Predictions of a model fitted to DFT (not first-principles results)

ML-r²SCAN+rVV10 with HSE06 band edges run on RbH (100)/AlP (100) heterojunction finished: VBM of RbH relative to AlP = -0.96 eV
ML-r²SCAN+rVV10 with HSE06 band edges run on monoclinic Al₂O₃ (100)/Ba₃V₂O₈ (0001) heterojunction finished: VBM of Al₂O₃ relative to Ba₃V₂O₈ = -0.27 eV
ML-r²SCAN+rVV10 with HSE06 band edges run on NbRuSb (110)/ScAlO₃ (100) heterojunction finished: VBM of NbRuSb relative to ScAlO₃ = 3.79 eV
ML-r²SCAN+rVV10 with HSE06 band edges run on YInO₃ (112̄0)/ScF₃ (110) heterojunction finished: VBM of YInO₃ relative to ScF₃ = 2.91 eV
ML-r²SCAN+rVV10 with HSE06 band edges run on YAlO₃ (001)/TmN (100) heterojunction (remark: 4f levels left out) finished: VBM of YAlO₃ relative to TmN = -3.20 eV
ML-r²SCAN+rVV10 with HSE06 band edges run on AlP (110)/PbZrO₃ (001) heterojunction finished: VBM of AlP relative to PbZrO₃ = 1.77 eV
ML-r²SCAN+rVV10 with HSE06 band edges run on PrOBr (001)/AgCl (100) heterojunction (remark: 4f levels left out) finished: VBM of PrOBr relative to AgCl = -1.62 eV
ML-r²SCAN+rVV10 with HSE06 band edges run on Fm-3m LaN(100) on P-4m2 CdZnTe2(112) [zincblende (110)] finished: VBM of LaN relative to CdZnTe₂ = 0.03 eV
ML-r²SCAN+rVV10 with HSE06 band edges run on CaP (101̄0)/Ba₂MgWO₆ (110) heterojunction finished: VBM of CaP relative to Ba₂MgWO₆ = 3.61 eV
ML-r²SCAN+rVV10 with HSE06 band edges run on ZrS₃ (001)/Cu₂ZnGeTe₄ (001) heterojunction finished: VBM of ZrS₃ relative to Cu₂ZnGeTe₄ = -1.46 eV
ML-r²SCAN+rVV10 with HSE06 band edges run on P42/m PdS(101) on Fd-3m La2Zr2O7(110) finished: VBM of PdS relative to La₂Zr₂O₇ = 1.59 eV
ML-r²SCAN+rVV10 with HSE06 band edges run on R-3m NaInS2(10-14) on 6H SiC(10-10) finished: VBM of NaInS₂ relative to SiC = -0.74 eV
ML-r²SCAN+rVV10 with HSE06 band edges run on BaGeO₃ (001)/cubic ZnS (110) heterojunction finished: VBM of BaGeO₃ relative to ZnS = -1.87 eV
ML-r²SCAN+rVV10 with HSE06 band edges run on C2/c SrAl4O7(001) on Fd-3m B(110) finished: VBM of SrAl₄O₇ relative to B = -3.35 eV
ML-r²SCAN+rVV10 with HSE06 band edges run on P4/nmm NaMgAs(101) on P4mm BaTiO3(100) finished: VBM of NaMgAs relative to BaTiO₃ = 2.99 eV
ML-r²SCAN+rVV10 with HSE06 band edges run on LiTa₃O₈ (110)/YAlO₃ (001) heterojunction finished: VBM of LiTa₃O₈ relative to YAlO₃ = -0.79 eV
ML-r²SCAN+rVV10 with HSE06 band edges run on K₂Se (111)/Si (110) heterojunction, coincidence cell 3 finished: VBM of K₂Se relative to Si = -0.15 eV
ML-r²SCAN+rVV10 with HSE06 band edges run on ZnV₂O₆ (201)/InGaAs₂ (112) [zincblende (110)] heterojunction finished: VBM of ZnV₂O₆ relative to InGaAs₂ = -3.00 eV
ML-r²SCAN+rVV10 with HSE06 band edges run on cubic GeTe (100)/TiS₂ (0001) heterojunction finished: VBM of GeTe relative to TiS₂ = 0.49 eV
ML-r²SCAN+rVV10 with HSE06 band edges run on ZnAs₂ (010)/Sc₂S₃ (001) heterojunction finished: VBM of ZnAs₂ relative to Sc₂S₃ = 1.31 eV
ML-r²SCAN+rVV10 with HSE06 band edges run on Fd-3m La2Hf2O7(110) on Cm ScAl3N4(010) [wurtzite (11-20)] finished: VBM of La₂Hf₂O₇ relative to ScAl₃N₄ = -1.01 eV
ML-r²SCAN+rVV10 with HSE06 band edges run on ZnTe (110)/MgB₄ (101) heterojunction finished: VBM of ZnTe relative to MgB₄ = -1.08 eV
ML-r²SCAN+rVV10 with HSE06 band edges run on Fm-3m LiF(100) on P41212 TeO2(110) finished: VBM of LiF relative to TeO₂ = -2.89 eV
ML-r²SCAN+rVV10 with HSE06 band edges run on P63/mmc LiNbO2(0001) on Pnma PbBr2(001) finished: VBM of LiNbO₂ relative to PbBr₂ = 3.11 eV